Machine-learning estimates, not calculations

According to surrogate DFT-HSE06, Nb on Hf's site next to P on Hf's site in monoclinic HfO2 (P21/c) (remark: shallow levels aren't counted) has a (+2/+1) CTL above the VBM of 3.82 eV. According to ML-estimated DFT-HSE06, As on Hf's site next to a vacancy of Hf in HfSiO4 (I41/amd) has a complex binding energy (As_Hf (q = +1) + V_Hf (q = -2) → (As_Hf–V_Hf) (q = -1), isolated defects minus complex) of 1.14 eV. At the ML-estimated DFT-r2SCAN level, vacancy-assisted diffusion of substitutional C on O sites in tetragonal tin monoxide (P4/nmm) (q = +2) shows a migration barrier of 1.39 eV. At the estimated DFT-HSE06 level, Li on Si's site next to Sn on Si's site in α-quartz SiO2 (P3221) (remark: shallow levels aren't counted) shows a (−2/−3) CTL above the VBM of 4.32 eV. At the ML-DFT-HSE06 level, a vacancy of C next to interstitial Cr in C (Fd-3m) (remark: shallow levels aren't counted) shows a (−1/−2) CTL above the VBM of 5.21 eV. According to ML-predicted DFT-HSE06, Be on Ga's site next to interstitial Cu in β-Ga2O3 (C2/m) has a complex binding energy (Be_Ga (q = -1) + Cu_i (q = +2) → (Be_Ga–Cu_i) (q = +1), isolated defects minus complex) of 1.72 eV. At the ML-predicted DFT-HSE06 level, Pd_Si-O_i in c-silicon shows a complex binding energy (Pd_Si (q = +1) + O_i (q = 0) → (Pd_Si–O_i) (q = +1), isolated defects minus complex) of 0.36 eV. According to surrogate DFT-HSE06, Ge_Sr-W_Ti in antiferrodistortive strontium titanate has a complex binding energy (neutral defects, isolated defects minus complex) of 0.19 eV. According to ML-estimated DFT-r2SCAN, diffusion of interstitial C in zinc-blende ZnSe (F-43m) (q = +4) has a migration barrier of 1.47 eV. According to surrogate DFT-HSE06, Re_Hf-Li_i in HfZrO4 (HZO) (Pc) (modeled as an ordered alloy) has a complex binding energy (Re_Hf (q = +2) + Li_i (q = +1) → (Re_Hf–Li_i) (q = +3), isolated defects minus complex) of -0.07 eV. According to estimated DFT-HSE06, Cl_N-W_Al in wurtzite aluminum nitride (P63mc) has a complex binding energy (Cl_N (q = +2) + W_Al (q = 0) → (Cl_N–W_Al) (q = +2), isolated defects minus complex) of 0.72 eV. At the ML-estimated DFT-r2SCAN level, N migration by the interstitial mechanism in Al2O3 (C2/m) (θ-phase, charge +3) shows a migration barrier of 1.27 eV. According to surrogate DFT-r2SCAN, diffusion of interstitial Ar in zinc-blende gallium antimonide (F-43m) (q = 0) has a migration barrier of 0.97 eV. According to ML-predicted DFT-HSE06, Mg_Ga-Sr_Ga in cubic gallium arsenide has a complex binding energy (Mg_Ga (q = -1) + Sr_Ga (q = +1) + h⁺ → (Mg_Ga–Sr_Ga) (q = +1), isolated defects minus complex) of 0.38 eV. At the ML-DFT-HSE06 level, Mo on Sn's site next to Ta on Sn's site in rutile SnO2 (P42/mnm) (remark: shallow levels aren't counted) shows a (+2/+1) CTL above the VBM of 2.23 eV. According to ML-estimated DFT-HSE06, As_N-Li_i in c-boron nitride (remark: shallow levels aren't counted) has a (+1/−1) CTL above the VBM of 5.11 eV. At the ML-DFT-HSE06 level, Ca on Ga's site next to P on Ga's site in wurtzite GaN (P63mc) shows a complex binding energy (Ca_Ga (q = -1) + P_Ga (q = +2) → (Ca_Ga–P_Ga) (q = +1), isolated defects minus complex) of 1.31 eV. According to ML-estimated DFT-HSE06, W_La-V_O in A-lanthanum oxide has a complex binding energy (W_La (q = +1) + V_O (q = +1) → (W_La–V_O) (q = +2), isolated defects minus complex) of 0.33 eV. According to ML-predicted DFT-HSE06, N_Se-Si_W in 2H-tungsten diselenide has a complex binding energy (N_Se (q = -1) + Si_W (q = -1) → (N_Se–Si_W) (q = -2), isolated defects minus complex) of -0.35 eV. At the ML-estimated DFT-HSE06 level, Ag_Zr-Sc_Zr in m-zirconia shows a complex binding energy (Fermi level in the middle of the gap, isolated defects minus complex) of -0.41 eV. At the ML-estimated DFT-HSE06 level, Be_Al-N_O in rhombohedral lanthanum aluminate (remark: shallow levels aren't counted) shows a (+3/+2) CTL above the VBM of 1.08 eV. According to surrogate DFT-HSE06, I_Si-Pd_C in 4H-silicon carbide (P63mc) has a complex binding energy (I_Si (q = +1) + Pd_C (q = -1) → (I_Si–Pd_C) (q = 0), isolated defects minus complex) of 2.25 eV. At the ML-estimated DFT-r2SCAN level, vacancy-assisted diffusion of substitutional Lu on Ti sites in C54 titanium disilicide (Fddd) shows a migration barrier of 4.76 eV. According to estimated DFT-HSE06, N_O-Zn_Ga in InGaZnO4 (IGZO) (P2/m) (modeled as an ordered alloy) (remark: shallow levels aren't counted) has a (+4/+3) CTL above the VBM of 0.8 eV.